Estimates, from a fitted model

# ML-estimated coefficient of thermal expansion [10⁻⁶/K]; ML-estimated volume per atom [Å^3]; ML-estimated thermal conductivity κ [W/(cm K)]
Fe0.94Ni0.06Si2 | 8.8 12.55 0.124
cesium iron tungsten oxide (CsFe<sub>0.42</sub>W<sub>1.58</sub>O<sub>6</sub>) | 13.6 15.64 0.0147
Pb<sub>0.9</sub>Ga<sub>0.1</sub>Sr intermetallic | 21.0 35.1 0.0102
NbB<sub>1.4</sub>Se<sub>0.6</sub> (P6/mmm) | 7.7 12.52 0.276
LiBiAu | 20.6 21.3 0.227
gold magnesium phosphide (Au<sub>2</sub>MgP) | 16.2 17.80 0.227
lanthanum strontium nickel oxide (La<sub>2.85</sub>Sr<sub>0.15</sub>Ni<sub>2</sub>O<sub>6.95</sub>) | 12.9 12.44 0.0233
F | 44.1 15.15 0.0233